Estimated by a model fitted to DFT

{"compound": "P-3m1 La2O3(01-11) on C2/m AlNbO4(001)", "method": "ML-r2SCAN+rVV10", "work of separation [J/m²]": 1.21}
{"compound": "Fd-3m HfMo2(110) on C2/c GdNbO4(010)", "method": "ML-r2SCAN+rVV10", "remark": "this method failed a lab check: work of separation", "work of separation [J/m²]": 2.05}
{"compound": "Fm-3m LiF(100) on R-3m RbPrSe2(10-11)", "method": "ML-r2SCAN+rVV10", "work of separation [J/m²]": 0.22}
{"compound": "P4/mmm MnPt(110) on Cmce CoGe2(201)", "method": "ML-r2SCAN+rVV10", "work of separation [J/m²]": 2.98}
{"compound": "I4/mcm W2B(101) on Pm-3m HoTl(100)", "method": "ML-r2SCAN+rVV10", "work of separation [J/m²]": 3.84}
{"compound": "P-6m2 MoC(11-20) on C2/c Cu6Sn5(001)", "method": "ML-r2SCAN+rVV10", "work of separation [J/m²]": 2.77}
{"compound": "P6_3/mcm Nb5N6(10-10) on Pm-3n Nb3Pt(100)", "method": "ML-r2SCAN+rVV10", "work of separation [J/m²]": 4.8}
{"compound": "P6_3/mmc CaIn2P2(0001) on Cmcm BaPdS2(010)", "method": "ML-r2SCAN+rVV10", "work of separation [J/m²]": 0.92}
{"compound": "Pm-3m TbHg(100) on P63/mmc Lu(10-10)", "method": "ML-r2SCAN+rVV10", "work of separation [J/m²]": 2.44}
{"compound": "P63/mmc Zr(10-10) on I4/mcm Ta2Ni(101)", "method": "ML-r2SCAN+rVV10", "work of separation [J/m²]": 4.6}
{"compound": "Pm-3m HfRu(110) on I-42d AgInTe2(001)", "method": "ML-r2SCAN+rVV10", "remark": "this method failed a lab check: work of separation", "work of separation [J/m²]": 2.13}
{"compound": "P6/mmm TiB2(0001) on Fm-3m TiN(100)", "method": "ML-r2SCAN+rVV10", "work of separation [J/m²]": 3.41}